{"formula": "CaAl2O4", "sg": "P21/m", "case": "interstitial Ca, Δμ at the growth limit of lowest defect ΔHf", "xc": "ML-r²SCAN with HSE06 band edges", "remark": "further charges may be stable", "formation energy with Fermi level in mid gap [eV]": 2.76}
{"formula": "amorphous Mo52Si40B8 oxynitride with 34% N", "xc": "ML-r²SCAN+rVV10", "remark": "a learned potential made the glass", "formation energy [eV/atom]": -1.98}
{"formula": "CoCr3(PO4)4", "sg": "Pm", "case": "(12-1) surface", "xc": "an ML model of the study of adsorption in HSE06 (starting from r²SCAN's structures)", "adsorption energy of CO by HSE06 [eV]": -0.87}
{"formula": "PdSb2 on diamond(110)", "xc": "ML-r2SCAN", "interface energy [J/m²]": 4.50}
{"formula": "LaU2Ti2TcAgO14", "sg": "P-3m1", "xc": "ML-HSE06", "predicted band gap [eV]": 2.45}
{"formula": "KHCO2", "sg": "Pnna", "xc": "ML-r2SCAN", "hole mass [m_e]": 5.9}
{"formula": "Pd2ZnSiTeSe3", "sg": "P1", "xc": "ML-r2SCAN", "predicted band gap [eV]": 0.00}
{"formula": "Nb6V2Cu9Ni3O32", "sg": "P-1", "case": "(012) surface, from the bulk band edges", "xc": "ML-HSE06", "ionization energy [eV]": 7.60}
{"formula": "LiBeP", "sg": "P-43m", "xc": "ML-r²SCAN, quasi-harmonic to first order", "mean linear thermal expansion at 300 K by r2SCAN [10⁻⁶/K]": 17.5}
{"formula": "As2Te2O", "sg": "P-1", "xc": "ML-r²SCAN and r²SCAN+rVV10", "static dielectric constant": 17.6}
{"formula": "Na2BiCl6", "sg": "Cm", "xc": "ML-r²SCAN+rVV10", "mean electron effective mass [m_e]": 5.2}
{"formula": "Hg2GeO4", "sg": "Fddd", "case": "Ni-for-Ge substitution", "xc": "ML-HSE06", "remark": "further charges may be stable", "transition level above valence band (0/-1) [eV]": 0.95}
{"formula": "MnRh2Te4", "sg": "Fd-3m", "case": "O-for-Mn substitution, Δμ at the growth limit of lowest defect ΔHf", "xc": "ML-r²SCAN with HSE06 band edges", "remark": "further charges may be stable", "formation energy with Fermi level in mid gap [eV]": 2.11}
{"formula": "Cu2InAlSe3S", "sg": "P1", "case": "(011) surface", "xc": "ML-r2SCAN", "ionization energy [eV]": 5.28}
{"formula": "PdS2(001) (Pbca)/CsPbBr3(010) (Pnma) interface", "xc": "ML-r²SCAN+rVV10 with HSE06 band edges", "valence offset (film less substrate) [eV]": 0.25}
{"formula": "Be2Ca3Si2N6", "sg": "C2/c", "case": "(11-1) surface", "xc": "ML-r2SCAN", "ionization energy [eV]": 3.55}